Task: estimate the ML-HSE06 result for LiRhS2 (Fd-3m).
Answer: optical dielectric constant 9

Task: estimate the ML-r2SCAN result for LaInTeO6 (P312).
Answer: estimated band gap 3.6 eV

Q: What does ML-r2SCAN give for Sr3Zr3U6Sb14 (Cmmm) (remark: without LO-TO splitting)?
A: The highest Γ-point phonon frequency is 186 cm^-1.

Task: estimate the ML-r2SCAN result for amorphous Si20.5La9.2Y7O59.5N3.8 (remark: a learned potential made the glass).
Answer: per-atom formation energy -3.2 eV per atom

Task: estimate the ML-r²SCAN+rVV10 result for amorphous Al-Zr-O (cation ratio Al:Zr = 91:9) (remark: a learned potential made the glass).
Answer: mass density ρm 3.4 g/cm3

Task: estimate the ML-r2SCAN result for MnNi2Ge2 (#8).
Answer: G 56 GPa

Q: What does ML-HSE06 give for the (011) surface of BaZnSb2O5 (Pnma) (from the bulk band edges)?
A: The VBM depth below vacuum is 5.5 eV.

Q: What does ML-r²SCAN+rVV10 give for the ordered Cd0.5Zn0.5In2GeAs4(001) surface (#5)?
A: The surface energy per unit area is 0.8 J/m2.